ML-DFT-r2SCAN predicts that In in Al at 500 K has a free energy of segregation to grain boundaries of -0.51 eV.
ML-DFT-r2SCAN predicts that the Au host with I solute at T = 400 K has a free energy of segregation to grain boundaries of -0.77 eV.
ML-DFT-r2SCAN gives the Al host with Se solute at T = 400 K a free energy of segregation to grain boundaries of -0.94 eV.
ML-DFT-r2SCAN predicts that the Al host with Hg solute at T = 900 K has a free energy of segregation to grain boundaries of -0.42 eV.
ML-DFT-r2SCAN predicts that Hg in Pt at 600 K has a free energy of segregation to grain boundaries of -0.34 eV.
ML-DFT-r2SCAN predicts that Na in Ag at 550 K has a free energy of segregation to grain boundaries of -0.26 eV.
ML-DFT-r2SCAN gives the Rh host with Al solute at T = 800 K a free energy of segregation to grain boundaries of -0.17 eV.
ML-DFT-r2SCAN predicts that Be dissolved in Co (hcp) at 650 K has a free energy of segregation to grain boundaries of -0.28 eV.
ML-DFT-r2SCAN gives the Al host with Ba solute at T = 500 K a free energy of segregation to grain boundaries of -2.25 eV.
ML-DFT-r2SCAN predicts that the Ru host with C solute at T = 450 K has a free energy of segregation to grain boundaries of -1.09 eV.
ML-DFT-r2SCAN gives the Ag host with Sr solute at T = 600 K a free energy of segregation to grain boundaries of -0.90 eV.
ML-DFT-r2SCAN gives H in Pt at 650 K a free energy of segregation to grain boundaries of -0.13 eV.
ML-DFT-r2SCAN predicts that the Pd host with Nb solute at T = 550 K has a free energy of segregation to grain boundaries of -0.09 eV.
ML-DFT-r2SCAN gives the Ag host with H solute at T = 600 K a free energy of segregation to grain boundaries of 0.00 eV.
ML-DFT-r2SCAN gives the Co host with Mo solute at T = 600 K a free energy of segregation to grain boundaries of -0.28 eV.
ML-DFT-r2SCAN gives Tl in Cu at 400 K a free energy of segregation to grain boundaries of -0.77 eV.
ML-DFT-r2SCAN predicts that Sb in Pd at 500 K has a free energy of segregation to grain boundaries of -0.38 eV.
ML-DFT-r2SCAN predicts that the Ti host with Te solute at T = 600 K has a free energy of segregation to grain boundaries of -0.45 eV.
ML-DFT-r2SCAN predicts that Sr in Cu at 550 K has a free energy of segregation to grain boundaries of -1.97 eV.
ML-DFT-r2SCAN predicts that the Ti host with Au solute at T = 900 K has a free energy of segregation to grain boundaries of -0.33 eV.
ML-DFT-r2SCAN predicts that the Ni host with In solute at T = 800 K has a free energy of segregation to grain boundaries of -0.73 eV.
ML-DFT-r2SCAN gives the Rh host with Na solute at T = 650 K a free energy of segregation to grain boundaries of -0.74 eV.
ML-DFT-r2SCAN predicts that the Cu host with O solute at T = 700 K has a free energy of segregation to grain boundaries of -0.82 eV.
ML-DFT-r2SCAN gives the Rh host with H solute at T = 850 K a free energy of segregation to grain boundaries of -0.36 eV.